ML-HSE06 hybrid DFT gives ZnSnO3 (R-3) an estimated band gap of 3.3 eV. ML-HSE06 hybrid DFT gives Zn2Ge2As3P (C2) an estimated band gap of 1.4 eV. ML-HSE06 hybrid DFT predicts that Na₅LiBr₆ (C2/m, No. 12) has an estimated band gap of 5.6 eV. ML-HSE06 hybrid DFT predicts that CaYTi2O6 (Pc) has an estimated band gap of 1.3 eV. ML-HSE06 hybrid DFT gives ScTi₃NbNi₇O₂₂ (Pm, No. 6) an estimated band gap of 1.5 eV. ML-DD-r2SCANH gives Cs₂Ti₆O₁₃ (C2/m, No. 12) an estimated band gap of 5.3 eV. ML-HSE06 hybrid DFT predicts that Li₂CrVSe₄ (I4/m, No. 87) has an estimated band gap of 0.8 eV. ML-HSE06 hybrid DFT gives Zr₃SnO₈ (C222, No. 21) an estimated band gap of 5.4 eV. ML-HSE06 hybrid DFT gives Ca3GeSe2S2 (Cc) an estimated band gap of 1.8 eV. ML-HSE06 hybrid DFT predicts that BaCa₃TaAlRuO₁₁ (P1̄, No. 2) has an estimated band gap of 1.0 eV. ML-HSE06 hybrid DFT gives Ca4Mg4Co3H22 (P-31m) an estimated band gap of 0.6 eV. ML-HSE06 hybrid DFT gives Cs2InTiI6 (Fmm2) an estimated band gap of 1.6 eV. ML-HSE06 hybrid DFT gives K₇Mn₈Ag₆F₄₇ (P2₁/c, No. 14) an estimated band gap of 1.5 eV. ML-HSE06 hybrid DFT gives V₂PdSe₂S₄ (C2/m, No. 12) an estimated band gap of 0.0 eV. ML-HSE06 hybrid DFT predicts that Ce₁₅Nd₁₀As₃P₂Se₂₀ (P4mm, No. 99) (remark: 4f levels left out) has an estimated band gap of 0.0 eV. ML-HSE06 hybrid DFT predicts that U3(BO3)2Cl12 (R-3) has an estimated band gap of 3.2 eV. ML-HSE06 hybrid DFT gives SeV4O8 (P63/mmc) an estimated band gap of 0.3 eV. ML-HSE06 hybrid DFT gives Y₇Mn₈SbTe₈O₄₈ (P1̄, No. 2) an estimated band gap of 2.9 eV. ML-HSE06 hybrid DFT gives KNaSb2S4O16 (C2/m) an estimated band gap of 5.7 eV. ML-HSE06 hybrid DFT predicts that ordered Bi₂Te₀.₅Se₂.₅ (R3m, No. 160) has an estimated band gap of 0.8 eV. ML-HSE06 hybrid DFT predicts that GaNbO4 (Pna21) has an estimated band gap of 4.7 eV. ML-HSE06 hybrid DFT gives K₄Ta₂In₂FeS₁₅ (P3̄m1, No. 164) an estimated band gap of 1.2 eV. ML-HSE06 hybrid DFT predicts that Mg₂WO₅ (C2/c, No. 15) has an estimated band gap of 4.3 eV. ML-HSE06 hybrid DFT gives Ca₂YCu₂InO₇ (P4/mmm, No. 123) an estimated band gap of 2.4 eV. ML-HSE06 hybrid DFT gives La₃Tl₅O₁₂ (Ia3̄d, No. 230) an estimated band gap of 2.1 eV. ML-HSE06 hybrid DFT gives Cs₂CuBr₄ (P2₁/c, No. 14) an estimated band gap of 2.3 eV. ML-HSE06 hybrid DFT predicts that Bi₂GeSe₄ (Cm, No. 8) has an estimated band gap of 0.7 eV. ML-HSE06 hybrid DFT predicts that Hg₂NpO₄ (P6₃cm, No. 185) has an estimated band gap of 2.6 eV. ML-HSE06 hybrid DFT gives Ba₃Al₂Si₃ (Cmcm, No. 63) an estimated band gap of 0.0 eV. ML-HSE06 hybrid DFT predicts that Ba2SrBiN (P4/mmm) has an estimated band gap of 0.2 eV. ML-HSE06 hybrid DFT gives CsK₂Cu₂Br₇ (I4/mmm, No. 139) an estimated band gap of 0.0 eV. ML-HSE06 hybrid DFT gives Rb₂TlUTe₄ (P2/m, No. 10) an estimated band gap of 0.2 eV.